Machine-learned estimates follow: all values approximate what the named method would give, and none is a calculation or measurement. Some random noise has been added.

Based on surrogate r²SCAN, the best-site segregation energy for the B_Si substitutional defect where ZrSi2 meets Si(110) (remark: an idealized interface) is estimated at -1.6 eV.
Surrogate r²SCAN segregation energy for Mg occupying one Si site at an interface site in the W/Si(111) stack (remark: an idealized interface): about -2.6 eV.
For an interstitial Mn atom in the interfacial region of B0.9Hf0.1O1.55/Si(100) (remark: an idealized interface; a learned potential made the glass), the surrogate r²SCAN interfacial segregation energy is 0.1 eV.
We report the surrogate r²SCAN segregation energy (negative when the best interface site is more stable than a site inside the semiconductor) for interstitial S where HfH2 (relaxed from COD 2310961) meets Si(100) (remark: an idealized interface) as about -2.92 eV.
The value we adopt for the surrogate r²SCAN interfacial segregation energy (energy at the preferred interface site, taking the semiconductor interior as zero) of an interface between Tm (hcp) and SiGe(110) containing substitutional B (remark: an idealized interface) is -0.6 eV.
Evaluating the bulk-to-interface segregation energy for a single Ti interstitial at the CaGe (CrB type)/Ge(110) interface (remark: an idealized interface) with surrogate r²SCAN gives about -0.7 eV.
Turning to the H interstitial at the interface of Si(100) with an overlayer of AuCu3 (remark: an idealized interface), the surrogate r²SCAN interface segregation energy (referenced to the dopant inside the semiconductor, negative if the best interface site attracts it) amounts to about -0.6 eV.
